* LaCuTeS (space group R-3m), Te vacancy: ML-r2SCAN+rVV10 with HSE06 band edges (remark: further charges may be stable) E(1+/0) - E_VBM 0.84 eV
* Li2YPuO6 (space group R-3), (0001) surface: ML-r2SCAN+U IP 6.67 eV